These calculated values have been blurred a little, so none is exact

{"compound": "c-boron nitride", "system": "vacant B site neighboring H in an interstitial position", "method": "approximate hybrid DFT (HSE06)", "remark": "v_B(-3) may not be converged", "Eb (Va_B (q = -3) + H_i (q = +1) → (Va_B-H_i) (q = -2), energy released on pairing) [eV]": 6.93}
{"compound": "silicon (Si)", "system": "substitutional Ga neighboring C in an interstitial position", "method": "approximate hybrid DFT (HSE06)", "remark": "the host may rearrange around Ga_Si–C_i(+1)", "Eb (EF at the VBM, energy released on pairing) [eV]": 1.22}
{"compound": "HfO2", "space_group": "Pca21", "system": "C on O's site next to Y on Hf's site", "method": "approximate hybrid DFT (HSE06)", "Eb (C_O (q = -2) + Y_Hf (q = -1) → (C_O-Y_Hf) (q = -3), energy released on pairing) [eV]": -0.87}
{"compound": "zinc oxide (ZnO)", "system": "N atom occupying an O lattice site neighboring a N atom occupying an O lattice site", "method": "approximate hybrid DFT (HSE06)", "Eb (N_O (q = -1) + N_O (q = -1) → (N_O-N_O) (q = -2), energy released on pairing) [eV]": -0.4}
{"compound": "4H-silicon carbide", "space_group": "P6_3mc, no. 186", "system": "Be atom occupying a Si lattice site neighboring F in an interstitial position", "method": "approximate hybrid DFT (HSE06)", "remark": "Be_Si–F_i can rearrange into a lower defect", "Eb (Be_Si (q = -2) + F_i (q = -1) → (Be_Si-F_i) (q = -3), energy released on pairing) [eV]": -1.14}
{"compound": "zinc-blende ZnS", "space_group": "F-43m", "system": "Na on Zn's site next to a vacancy of S", "method": "approximate hybrid DFT (HSE06)", "Eb (EF at the CBM, energy released on pairing) [eV]": 0.07}
{"compound": "cuprous oxide (Cu2O)", "space_group": "Pn-3m, no. 224", "system": "vacant O site neighboring H in an interstitial position", "method": "approximate hybrid DFT (HSE06)", "remark": "the host may rearrange around H_i(-1)", "Eb (Va_O (q = 0) + H_i (q = -1) → (Va_O-H_i) (q = -1), energy released on pairing) [eV]": 0.66}
{"compound": "m-zirconia", "system": "Ga atom occupying a Zr lattice site neighboring a Ge atom occupying a Zr lattice site", "method": "approximate hybrid DFT (HSE06)", "Eb (Ga_Zr (q = -1) + Ge_Zr (q = 0) → (Ga_Zr-Ge_Zr) (q = -1), energy released on pairing) [eV]": 0.41}
{"compound": "bixbyite yttrium oxide", "system": "vacant O site neighboring H in an interstitial position", "method": "approximate hybrid DFT (HSE06)", "remark": "the atom fills the vacancy", "Eb (EF at midgap, energy released on pairing) [eV]": 0.94}
{"compound": "IGZO (InGaZnO4)", "space_group": "P2/m, no. 10", "system": "Al atom occupying a Ga lattice site neighboring an Al atom occupying a Ga lattice site, atomically ordered alloy", "method": "approximate hybrid DFT (HSE06)", "Eb (EF at the CBM, energy released on pairing) [eV]": -0.2}
{"compound": "gallium nitride (GaN)", "system": "Li atom occupying a Ga lattice site neighboring a Mn atom occupying a Ga lattice site", "method": "approximate hybrid DFT (HSE06)", "Eb (neutral defects, energy released on pairing) [eV]": 1.94}
{"compound": "corundum (alumina)", "system": "C atom occupying an Al lattice site neighboring a vacant O site", "method": "approximate hybrid DFT (HSE06)", "remark": "C_Al–v_O(-1) can rearrange into a lower defect; C_Al–v_O can rearrange into a lower defect", "Eb (C_Al (q = -1) + Va_O (q = 0) → (C_Al-Va_O) (q = -1), energy released on pairing) [eV]": 2.6}
{"compound": "monoclinic gallium oxide", "system": "In atom occupying a Ga lattice site neighboring a vacant Ga site", "method": "approximate hybrid DFT (HSE06)", "remark": "In_Ga–v_Ga(-3) may not be converged; In_Ga–v_Ga can rearrange into a lower defect; v_Ga can rearrange into a lower defect", "Eb (EF at the CBM, energy released on pairing) [eV]": 0.24}
{"compound": "beta-silicon nitride", "space_group": "P6_3/m, no. 176", "system": "B atom occupying a Si lattice site neighboring a B atom occupying a Si lattice site", "method": "approximate hybrid DFT (HSE06)", "Eb (B_Si (q = -1) + B_Si (q = -1) → (B_Si-B_Si) (q = -2), energy released on pairing) [eV]": -0.83}
{"compound": "diamond-cubic Ge", "space_group": "Fd-3m", "system": "S on Ge's site next to interstitial F", "method": "approximate hybrid DFT (HSE06)", "Eb (EF at the CBM, energy released on pairing) [eV]": 0.98}
{"compound": "carbon (C)", "space_group": "Fd-3m, no. 227", "system": "substitutional Mg neighboring substitutional S", "method": "approximate hybrid DFT (HSE06)", "Eb (neutral defects, energy released on pairing) [eV]": 7.13}
{"compound": "hafnium silicate (HfSiO4)", "space_group": "I4_1/amd, no. 141", "system": "antisite Si on the Hf sublattice neighboring an Y atom occupying a Hf lattice site", "method": "approximate hybrid DFT (HSE06)", "Eb (Si_Hf (q = +1) + Y_Hf (q = -1) → (Si_Hf-Y_Hf) (q = 0), energy released on pairing) [eV]": 0.55}
{"compound": "ordered Hf0.5Zr0.5O2", "space_group": "Pc, no. 7", "system": "W atom occupying a Hf lattice site neighboring a vacant Zr site, atomically ordered alloy", "method": "approximate hybrid DFT (HSE06)", "remark": "v_Zr can rearrange into a lower defect; a level of W_Hf–v_Zr may be missing", "Eb (W_Hf (q = 0) + Va_Zr (q = -4) → (W_Hf-Va_Zr) (q = -4), energy released on pairing) [eV]": 0.53}
{"compound": "cubic scandium oxide", "system": "Mg atom occupying a Sc lattice site neighboring a Zr atom occupying a Sc lattice site", "method": "approximate hybrid DFT (HSE06)", "remark": "the host may rearrange around Mg_Sc(+1)", "Eb (Fermi level at the host's own trapped hole's level, energy released on pairing) [eV]": 0.07}
{"compound": "rutile germanium dioxide", "system": "Sb atom occupying a Ge lattice site neighboring a vacant Ge site", "method": "approximate hybrid DFT (HSE06)", "remark": "v_Ge(-4) may not be converged; v_Ge can rearrange into a lower defect", "Eb (Sb_Ge (q = +1) + Va_Ge (q = -4) → (Sb_Ge-Va_Ge) (q = -3), energy released on pairing) [eV]": 1.2}
{"compound": "2H-MoS2", "space_group": "P63/mmc", "system": "P on S's site next to interstitial H", "method": "approximate hybrid DFT (HSE06)", "Eb (EF at the CBM, energy released on pairing) [eV]": 0.83}
{"compound": "α-tin monoxide", "space_group": "P4/nmm, no. 129", "system": "Y atom occupying a Sn lattice site neighboring an Y atom occupying a Sn lattice site", "method": "approximate hybrid DFT (HSE06)", "Eb (EF at the VBM, energy released on pairing) [eV]": 0.18}
{"compound": "rutile (titanium dioxide)", "system": "F atom occupying an O lattice site neighboring a Mg atom occupying a Ti lattice site", "method": "approximate hybrid DFT (HSE06)", "remark": "sensitive to the host's soft mode; the host may rearrange around F_O–Mg_Ti(+1)", "Eb (F_O (q = +1) + Mg_Ti (q = 0) → (F_O-Mg_Ti) (q = +1), energy released on pairing) [eV]": 0.34}
{"compound": "rhombohedral LaAlO3", "space_group": "R-3c", "system": "Mg on Al's site next to interstitial H", "method": "approximate hybrid DFT (HSE06)", "Eb (Mg_Al (q = -1) + H_i (q = -1) → (Mg_Al-H_i) (q = -2), energy released on pairing) [eV]": 0.2}
{"compound": "gallium arsenide (GaAs)", "system": "Be atom occupying a Ga lattice site neighboring an O atom occupying an As lattice site", "method": "approximate hybrid DFT (HSE06)", "remark": "the host may rearrange around Be_Ga–O_As(-2); the host may rearrange around O_As(-1)", "Eb (Be_Ga (q = -1) + O_As (q = -1) → (Be_Ga-O_As) (q = -2), energy released on pairing) [eV]": 0.1}
{"compound": "alpha-quartz SiO2", "space_group": "P3221", "system": "S on O's site next to Sn on Si's site", "method": "approximate hybrid DFT (HSE06)", "remark": "S_O–Sn_Si(+3) may not be converged; S_O(+2) may not be converged; the host may rearrange around S_O(+2)", "Eb (S_O (q = +2) + Sn_Si (q = 0) + h⁺ → (S_O-Sn_Si) (q = +3), energy released on pairing) [eV]": 2.83}
{"compound": "indium phosphide (InP)", "system": "Si atom occupying an In lattice site neighboring a vacant In site", "method": "approximate hybrid DFT (HSE06)", "remark": "Si_In–v_In can rearrange into a lower defect; v_In can rearrange into a lower defect", "Eb (Si_In (q = +1) + Va_In (q = -1) → (Si_In-Va_In) (q = 0), energy released on pairing) [eV]": 0.38}
{"compound": "wurtzite AlN", "space_group": "P63mc", "system": "Ge on Al's site next to a vacancy of N", "method": "approximate hybrid DFT (HSE06)", "Eb (Ge_Al (q = -1) + Va_N (q = -1) → (Ge_Al-Va_N) (q = -2), energy released on pairing) [eV]": 2.77}
{"compound": "magnesium oxide (MgO)", "system": "vacant O site neighboring a vacant O site", "method": "approximate hybrid DFT (HSE06)", "Eb (Va_O (q = +1) + Va_O (q = +2) → (Va_O-Va_O) (q = +3), energy released on pairing) [eV]": -0.83}